According to ML-r2SCAN, iron germanide on top of 4H-SiC(0001) has an interface energy of 2.21 J/m². According to ML-r2SCAN with HSE06 band edges, the hydrogen interstitial (H_i) in Tl2GeS5 (R-3c, no. 167) (remark: further charges may be stable) has a transition level above valence band (+1/0) of 1.27 eV. At the ML-r2SCAN+U level, RaCo2(PO4)2 (P-3, no. 147) shows a bulk modulus of 65 GPa. According to ML-r2SCAN, SrZr3CS5 (Cmc21, no. 36) (at T = 300 K) has an isotopically pure lattice thermal conductivity of 2.58 W/(m K). According to ML-r2SCAN, MgBeO2 (Pna21) has a bulk modulus of 161 GPa. At the ML-HSE06 level, K2CdGeS4 (Pc) shows a formation energy of -0.95 eV/atom. At the ML-HSE06+SOC level, InAs0.3125P0.6875/AlAs0.8125Sb0.1875 on InP(001) (remark: this method failed a lab check) shows a hole barrier from the first layer into the second of -0.05 eV. At the ML-r2SCAN level, Sr3SnAl8 (Cm, no. 8) shows a bulk modulus of 53 GPa. At the ML-r2SCAN+D3 level, melt-quenched amorphous Ge28Sb9S49Se14 (remark: a learned potential made the glass) shows an estimated gap without tail states of 2.07 eV. According to ML-r2SCAN with HSE06 band edges, Te vacancy in Ag2ZnSiTeS3 (Cm) (in the growth that favours it most) (remark: further charges may be stable) has a formation energy with Fermi level in mid gap of 1.40 eV. According to ML-r2SCAN+U, SrCaNi2F8 (C2/c, no. 15) has a hole mass of 19.5 m_e. According to ML-HSE06+SOC, Al0.5625Ga0.4375As0.1875Sb0.8125/ZnSe0.3125Te0.6875 grown on GaSb(001) (remark: this method failed a lab check) has a hole barrier from the first layer into the second of 0.53 eV. At the ML model of a learned potential level, melt-quenched amorphous Ge32As21Se32Te15 shows a density of 4.69 g/cm³. According to ML-r2SCAN, melt-quenched amorphous 96.9ZrO2–3.1Ta2O5 (mol%) (remark: a learned potential made the glass) has a static dielectric constant of 24.2. At the ML-r2SCAN+rVV10 level, R-3m BaGeF6(11-20) on Fm-3m CaO(100) (remark: this method failed a lab check) shows a work of separation of 0.43 J/m². At the ML-r2SCAN level, Ca6Ge4Pt3Rh (P-4m2) shows an estimated band gap of 0.00 eV. At the ML-r2SCAN level, YCrF7 (P21/c, no. 14) shows an estimated band gap of 0.83 eV. At the ML-r2SCAN level, HfNb2Mo (F-43m, no. 216) shows a shear modulus of 33.5 GPa. According to ML-r2SCAN, LaPt2 on top of InAlAs2(110) has an interface energy of 0.23 J/m². At the ML-r2SCAN+U level, AlNi3F10 (P-62c, no. 190) shows a formation energy of -2.50 eV/atom. According to ML-r2SCAN with hybrid band edges, amorphous Al0.9Ba0.1O1.05N0.26 deposited on 4H-SiC (remark: a learned potential made the glass; this method failed a lab check) has an electron barrier of 0.74 eV. According to ML-r2SCAN, a (10-14)-oriented Hf8ON4 surface (R-3m, no. 166) has a surface energy of 2.04 J/m2. According to ML-r2SCAN+rVV10, a (103)-oriented Tl2AgUSe4 surface (P2/m, no. 10) (from the bulk band edges) has an ionization energy of 4.77 eV. According to ML-r2SCAN, CuAs2 (P21/c) (at 300 K) has an isotopically pure lattice thermal conductivity of 2.24 W/(m K). According to ML-r2SCAN, Mg3Co7Al2 (R-3m, no. 166) has a formation energy of -0.07 eV/atom. According to ML-r2SCAN, KRh(SeO4)2 (C2/m, no. 12) has a mean electron effective mass of 1.62 m_e. At the ML-r2SCAN level, CrMnRhZn (F-43m, no. 216) shows a phonon-limited resistivity at 300 K of 23.4 μΩ cm. At the ML-r2SCAN level, Sr21Mg15NbIr23 (P63/mcm, no. 193) shows a shear modulus of 29.8 GPa. At the ML-HSE06 level, melt-quenched amorphous 83SiO2–11.7Al2O3–5.3Ta2O5 (mol%) (remark: a learned potential made the glass) shows an estimated gap with tail states of 5.29 eV. According to ML-r2SCAN+rVV10, ScOEr (Pnma) has a bulk modulus of 91 GPa. At the ML-r2SCAN level, melt-quenched amorphous 55.4TiO2–20.5La2O3–24.1SiO2 (mol%) (remark: a learned potential made the glass) shows a static dielectric constant of 20.1. At the ML-r2SCAN+rVV10 level, the (Si_Li + Li_Si) defect complex in LiSiSe3 (P-31m, no. 162) (charge: 0) shows an energy to exchange two nearby atoms of 2.31 eV.